Estimated by a model fitted to DFT

crystal, symmetry, case, theory, remark, result
HfSiO4, I41/amd, Al on Si's site next to Zn on Si's site, estimated DFT-HSE06, -, binding energy E_b (energy cost of separating the pair) for E_F at the VBM 0.28 eV
CdTe, F-43m, "Ge migration by the interstitial mechanism, zinc-blende, charge -2", ML-estimated DFT-HSE06, -, migration barrier 0.89 eV
m-zirconia, -, magnesium–vacancy complex (Mg_Zr–V_Zr), ML-estimated DFT-HSE06, -, binding energy E_b (energy cost of separating the pair) for Mg_Zr[2-] + V_Zr[4-] → (Mg_Zr-V_Zr)[6-] -1.08 eV
cubic Y2O3, Ia-3, Mg on Y's site next to Sn on Y's site, ML-predicted DFT-HSE06, shallow levels aren't counted, charge-state transition level (0/2-) referenced to the VBM 4.18 eV
beta-silicon nitride, -, phosphorus–rhenium complex (P_Si–Re_Si), estimated DFT-HSE06, -, binding energy E_b (energy cost of separating the pair) for neutral pair from neutral constituents 1.73 eV
diamond-cubic Ge, Fd-3m, Ga on Ge's site next to Mg on Ge's site, surrogate DFT-HSE06, shallow levels aren't counted, charge-state transition level (2-/3-) under the CBM 0.19 eV
monoclinic hafnium oxide, "P2_1/c, No. 14", aluminum–rhenium complex (Al_Hf–Re_Hf), ML-estimated DFT-HSE06, -, binding energy E_b (energy cost of separating the pair) for Al_Hf[-] + Re_Hf[3+] → (Al_Hf-Re_Hf)[2+] 1.04 eV
ZrSiO4, I41/amd, "Sn migration by the interstitial mechanism, zircon-type, charge 0", ML-DFT-r2SCAN, -, migration barrier 0.48 eV